Machine-learning estimates, not calculations

According to ML-predicted r²SCAN+rVV10, the body-centered tetragonal Pa (101)/rhombohedral Ti₈C₅ (011̄2) interface has an interface separation energy of 3.5 J m-2. At the ML-predicted r²SCAN+rVV10 level, P-3m1 TiSe2(0001) on Pnma PbBr2(001) (remark: this method failed a lab check: work of separation) shows an interface separation energy of 0.2 J m-2. At the ML-predicted r²SCAN+rVV10 level, the fcc Cu (110)/monoclinic CoGe (100) interface shows an interface separation energy of 3.6 J m-2. At the ML-predicted r²SCAN+rVV10 level, the monoclinic PbTi₃O₇ (001)/rhombohedral CrBr₃ (0001) interface shows an interface separation energy of 0.4 J m-2.